Estimated by a model fitted to DFT

[ML-DFT-HSE06] monoclinic HfO2 (space group P21/c), interstitial Ni complexed with N replacing O (remark: shallow levels aren't counted): (0/-1) defect level above the top of the valence band = 3.62 eV